Approximate values from a learned model for possibly hypothetical materials (not simulated directly):

Calculations on Sr3BiN (P-1) (at 300 K) with ML-r2SCAN+rVV10 yield an isotopically pure lattice thermal conductivity of 1.4 W/(m·K).
Calculations on FeTi2N3 (Immm, no. 71) with ML-r²SCAN yield a bulk modulus K of 267 GPa.